CsPaAs2 in Cmc21, Al on Cs's site
functional: ML-HSE06
remark: further charges may be stable
acceptor ionization energy (0/−): 1.29 eV